Output of a DFT surrogate for known or invented materials:

With ML-r2SCAN on a learned potential's paths, we obtain for O migration by the vacancy mechanism in Y3AlO6 [Fdd2] (charge: -2, path: the easiest) a migration barrier of 0.7 eV.
With ML-HSE06 + spin-orbit coupling, we obtain for the interface of ZnMgSe (Zn content 43.75%) with InGaAs (In content 12.5%) (substrate: InP(001)) (remark: this method failed a lab check) an electron barrier from the first layer into the second of -0.7 eV.